Task: estimate the ML-r2SCAN result for the (21-34) surface plane of F6 Fr1 Pa1 (space group R-3, #148).
Answer: E_vac − E_VBM 8.78 eV

Task: estimate the ML-r2SCAN+rVV10 result for As3 Ga4 P1 (space group P-43m, #215) (calculated at 300 K).
Answer: isotopically pure lattice thermal conductivity 40 W/mK